According to ML-r2SCAN+U, Sn7H12F4 (space group P42/m) has a highest LO phonon frequency at Γ of 2225 1/cm.
According to ML-DFT-r2SCAN, C8H8N4S (space group P-1, #2) has a highest LO phonon frequency at Γ of 3354 1/cm.
According to ML-r2SCAN+rVV10, SnZr2O5 (space group Pnma, #62) has a highest LO phonon frequency at Γ of 775 1/cm.
At the ML-r2SCAN+rVV10 level, B2SbP (space group I-42d, #122) shows a highest LO phonon frequency at Γ of 761 1/cm.
According to ML-r2SCAN+U, ilmenite-type MnZnO3 has a highest LO phonon frequency at Γ of 693 1/cm.
At the ML-r2SCAN+U level, VMg4F10 (space group C2/m, #12) shows a highest LO phonon frequency at Γ of 615 1/cm.
At the ML-DFT-r2SCAN level, Ga2ZnSe3S (space group P1, #1) shows a highest LO phonon frequency at Γ of 350 1/cm.
At the ML-r2SCAN+U level, Ba2CuWO6 (space group Cmc21) shows a highest LO phonon frequency at Γ of 831 1/cm.
According to ML-r2SCAN+U, YMgO3 (space group P321) has a highest LO phonon frequency at Γ of 701 1/cm.
At the ML-DFT-r2SCAN level, CuHg2TeO6 (space group R3, #146) shows a highest LO phonon frequency at Γ of 673 1/cm.
At the ML-DFT-r2SCAN level, Au3Hf2F14 (space group P-1) shows a highest LO phonon frequency at Γ of 650 1/cm.
At the ML-r2SCAN+U level, V2FeAg2KO8 (space group P-3, #147) shows a highest LO phonon frequency at Γ of 938 1/cm.
According to ML-r2SCAN+U, FeGd2BaO5 (space group Cm, #8) has a highest LO phonon frequency at Γ of 664 1/cm.
According to ML-DFT-r2SCAN, ordered K0.5Na0.5Al5S8 (space group Cmc2_1, #36) has a highest LO phonon frequency at Γ of 568 1/cm.
At the ML-r2SCAN+rVV10 level, TlF2 (space group Pnna, #52) shows a highest LO phonon frequency at Γ of 503 1/cm.
According to ML-DFT-r2SCAN, Hg4BaS5 (space group C2/m, #12) has a highest LO phonon frequency at Γ of 344 1/cm.
According to ML-r2SCAN+U, Zr4CoNiMg2O12 (space group C2/c, #15) has a highest LO phonon frequency at Γ of 732 1/cm.
According to ML-DFT-r2SCAN, PdYSbO6 (space group P312, #149) has a highest LO phonon frequency at Γ of 699 1/cm.
According to ML-DFT-r2SCAN, Mn2RhSr8O14 (space group C2, #5) has a highest LO phonon frequency at Γ of 667 1/cm.
According to ML-r2SCAN+U+rVV10, Pd2OF8 (space group P1, #1) has a highest LO phonon frequency at Γ of 972 1/cm.
At the ML-DFT-r2SCAN level, TiH2CP2O6 (space group C2/m, #12) shows a highest LO phonon frequency at Γ of 3143 1/cm.
According to ML-r2SCAN+rVV10, C4H10CdBr4F6N2 (space group C2/c, #15) has a highest LO phonon frequency at Γ of 3525 1/cm.
At the ML-DFT-r2SCAN level, MgNa2Si5O12 (space group P2/c, #13) shows a highest LO phonon frequency at Γ of 1240 1/cm.
At the ML-DFT-r2SCAN level, LiK3As2O7 (space group C222_1, #20) shows a highest LO phonon frequency at Γ of 929 1/cm.